Neural-network predictions for known or invented materials (not calculations).

ML-r2SCAN+rVV10 run on bilayer V2AgS4 (remark: this method failed a lab check) finished: reversible work of separation per unit interface area = 0.44 J m-2
ML-r2SCAN+rVV10 run on Sb2TeSe2 (2L) (remark: this method failed a lab check) finished: reversible work of separation per unit interface area = 0.31 J m-2
ML-r2SCAN+rVV10 run on NbFeSe4 (2L) (remark: this method failed a lab check) finished: reversible work of separation per unit interface area = 0.36 J m-2
ML-r2SCAN+rVV10 run on bilayer NbTe2 (remark: this method failed a lab check) finished: reversible work of separation per unit interface area = 0.45 J m-2
ML-r2SCAN+rVV10 run on bilayer ZrTiTe4 (remark: this method failed a lab check) finished: reversible work of separation per unit interface area = 0.34 J m-2
ML-r2SCAN+rVV10 run on Ta2Se3 (2L) (remark: this method failed a lab check) finished: reversible work of separation per unit interface area = 0.36 J m-2
ML-r2SCAN+rVV10 run on TaFeTe4 (2L) (remark: this method failed a lab check) finished: reversible work of separation per unit interface area = 0.36 J m-2
ML-r2SCAN+rVV10 run on bilayer Ti2PTe2 (remark: this method failed a lab check) finished: reversible work of separation per unit interface area = 0.37 J m-2
ML-r2SCAN+rVV10 run on ZrTeSe4 (2L) (remark: this method failed a lab check) finished: reversible work of separation per unit interface area = 0.27 J m-2
ML-r2SCAN+rVV10 run on Sb2TeS2 (2L) (remark: this method failed a lab check) finished: reversible work of separation per unit interface area = 0.30 J m-2
ML-r2SCAN+rVV10 run on FeNi2Se3 (2L) (remark: this method failed a lab check) finished: reversible work of separation per unit interface area = 0.38 J m-2
ML-r2SCAN+rVV10 run on SiS2 (2L) (remark: this method failed a lab check) finished: reversible work of separation per unit interface area = 0.23 J m-2
ML-r2SCAN+rVV10 run on bilayer Ti2SbTe2 (remark: this method failed a lab check) finished: reversible work of separation per unit interface area = 0.38 J m-2
ML-r2SCAN+rVV10 run on bilayer TiBr2 (remark: this method failed a lab check) finished: reversible work of separation per unit interface area = 0.20 J m-2
ML-r2SCAN+rVV10 run on IrNiTe4 (2L) (remark: this method failed a lab check) finished: reversible work of separation per unit interface area = 0.75 J m-2
ML-r2SCAN+rVV10 run on Nb2PtS6 (2L) (remark: this method failed a lab check) finished: reversible work of separation per unit interface area = 0.35 J m-2
ML-r2SCAN+rVV10 run on Hg2AlO3I (2L) (remark: this method failed a lab check) finished: reversible work of separation per unit interface area = 0.31 J m-2
ML-r2SCAN+rVV10 run on TiTeS (2L) (remark: this method failed a lab check) finished: reversible work of separation per unit interface area = 0.32 J m-2
ML-r2SCAN+rVV10 run on SnTe (2L) (remark: this method failed a lab check) finished: reversible work of separation per unit interface area = 0.39 J m-2
ML-r2SCAN+rVV10 run on TaPdS4 (2L) (remark: this method failed a lab check) finished: reversible work of separation per unit interface area = 0.35 J m-2
ML-r2SCAN+rVV10 run on Ag3TeO3(OH) (2L) (remark: this method failed a lab check) finished: reversible work of separation per unit interface area = 0.45 J m-2
ML-r2SCAN+rVV10 run on Mo2TlSe3 (2L) (remark: this method failed a lab check) finished: reversible work of separation per unit interface area = 0.39 J m-2
ML-r2SCAN+rVV10 run on bilayer Hf2Se5 (remark: this method failed a lab check) finished: reversible work of separation per unit interface area = 0.33 J m-2
ML-r2SCAN+rVV10 run on bilayer SnTeS (remark: this method failed a lab check) finished: reversible work of separation per unit interface area = 0.27 J m-2
ML-r2SCAN+rVV10 run on Os3TeCl7 (2L) (remark: this method failed a lab check) finished: reversible work of separation per unit interface area = 0.27 J m-2
ML-r2SCAN+rVV10 run on bilayer MgO(OH)2 (remark: this method failed a lab check) finished: reversible work of separation per unit interface area = 0.65 J m-2
ML-r2SCAN+rVV10 run on AgTe (2L) (remark: this method failed a lab check) finished: reversible work of separation per unit interface area = 0.37 J m-2
ML-r2SCAN+rVV10 run on bilayer GaSiTe3 (remark: this method failed a lab check) finished: reversible work of separation per unit interface area = 0.27 J m-2
ML-r2SCAN+rVV10 run on HfNCl (2L) (remark: this method failed a lab check) finished: reversible work of separation per unit interface area = 0.25 J m-2
ML-r2SCAN+rVV10 run on Cd(OH)2 (2L) (remark: this method failed a lab check) finished: reversible work of separation per unit interface area = 0.55 J m-2
ML-r2SCAN+rVV10 run on NbIS4 (2L) (remark: this method failed a lab check) finished: reversible work of separation per unit interface area = 0.26 J m-2